Learned estimates of DFT results (not simulated directly)

Calculations on interstitial N in Mg4P6N12O (I-43m) with ML-hybrid DFT (HSE06) (remark: further charges may be stable) yield a donor level (+1/0) below Ec of 4.28 eV. Calculations on ordered Zn0.75Cd0.25Se (I-42m) with ML-DFT (r2SCAN) yield a highest piezoelectric harvester figure of merit of 0.08 GPa.